Surrogate-model predictions for materials that may not exist

| formula | symmetry | case | method | remark | result |
|---|---|---|---|---|---|
| Cs2Ag4Se3 | C2/m | Se vacancy, in the growth that favours it most | ML-r²SCAN with HSE06 band edges | further charges may be stable | defect formation energy with E_F halfway between the VBM and CBM 1.51 eV |
| TlCuZrS3 | Cmcm | F on S's site, in the growth that favours it most | ML-r²SCAN+rVV10 with HSE06 band edges | further charges may be stable | defect formation energy with E_F halfway between the VBM and CBM 0.85 eV |
| WLa2O6 | Pca21 | W_i, in the growth that favours it most | ML-r²SCAN with HSE06 band edges | further charges may be stable | defect formation energy with E_F halfway between the VBM and CBM -1.00 eV |
| BeS | F-43m | interstitial S, in the growth that favours it most | ML-r²SCAN with HSE06 band edges | further charges may be stable | defect formation energy with E_F halfway between the VBM and CBM 4.13 eV |
| Ga5P3Se3 | Pmm2 | interstitial Cl, in the growth that favours it most | ML-r²SCAN with HSE06 band edges | further charges may be stable | defect formation energy with E_F halfway between the VBM and CBM 2.27 eV |
| SnGa4S7 | Pc | N_S, in the growth that favours it most | ML-r²SCAN with HSE06 band edges | further charges may be stable | defect formation energy with E_F halfway between the VBM and CBM 1.39 eV |
| C17H11NO | P-1 | H on C's site, in the growth that favours it most | ML-r²SCAN with HSE06 band edges | further charges may be stable | defect formation energy with E_F halfway between the VBM and CBM 1.14 eV |
| CuLa3SiTe7 | P63 | Si_Cu, in the growth that favours it most | ML-r²SCAN+rVV10 with HSE06 band edges | further charges may be stable | defect formation energy with E_F halfway between the VBM and CBM 1.02 eV |
| Ta6Ca3Si4O26 | P-62m | S_O, in the growth that favours it most | ML-r²SCAN with HSE06 band edges | further charges may be stable | defect formation energy with E_F halfway between the VBM and CBM 0.61 eV |
| Zn2TeSe | P3m1 | N_Se, in the growth that favours it most | ML-r²SCAN+rVV10 with HSE06 band edges | further charges may be stable | defect formation energy with E_F halfway between the VBM and CBM 1.60 eV |
| BaGeO3 | Pnma | V_Ge, in the growth that favours it most | ML-r²SCAN with HSE06 band edges | further charges may be stable | defect formation energy with E_F halfway between the VBM and CBM 4.14 eV |
| TaScO4 | P2/c | Cu_Sc | an ML model of the study of a defect (r²SCAN, against HSE06's band edges) | further charges may be stable | ΔH_f of the defect at E_F = E_VBM + E_g/2 in its most favorable growth limit 0.43 eV |